Cu2Al2Se3S (C2), at 300 K by ML-r²SCAN → median v_g of heat-carrying phonons 2.65 km/s
K2O5PuRb (Immm, #71) by ML-r²SCAN → energy separation to the next conduction band of the same spin 0.02 eV
BiFe2Ge2O10Pr (P2/m, #10) by ML-HSE06, on the structure from r²SCAN+U, of the electrons alone, at long wavelengths → optical refractive index 2.08
Ga2O4Sr (P2_1/m, #11), neutral strontium vacancy, Sr-rich by ML-r²SCAN → formation energy before geometry optimization 10.9 eV